crystal; symmetry; method; universal anisotropy index (5G_V/G_R + K_V/K_R − 6)
Cu2Al2Si; P-3m1, No. 164; ML-r2SCAN; 0.77